Q: What does ML-DFT (r2SCAN) give for an Au2Pb/diamond(111) Schottky junction?
A: The interfacial energy is 3.9 J m⁻².

Q: What does ML-DFT (r2SCAN) give for a neutral Ni vacancy defect (Vac_Ni) in NiBa6Sr [C2/c, monoclinic] (nickel chemical potential at its upper limit)?
A: The defect formation energy is 0.2 eV.

Task: estimate the ML-r2SCAN+rVV10 with HSE06 band edges result for the Ge(100)/LaVO4(010) heterojunction.
Answer: valence band offset of Ge with respect to LaVO4 4.3 eV

Task: estimate the ML-hybrid DFT (HSE06) result for a N-on-Be antisite (N_Be) in BeSiB2N4 [Pc, monoclinic] (remark: further charges may be stable).
Answer: (+/0) CTL above the VBM 2.5 eV